Surrogate-model predictions

{"compound": "polar orthorhombic HfO2", "system": "1NN complex of La at a site normally held by Hf with Sn at a site normally held by Hf", "method": "ML-predicted HSE06", "neutral binding energy [eV]": 0.25}
{"compound": "4H-SiC", "system": "substitutional Sb on the C site immediately neighbouring substitutional B on the Si site", "method": "ML-HSE06", "remark": "shallow levels aren't counted", "charge transition level (+1/0) below the conduction band minimum [eV]": 2.47}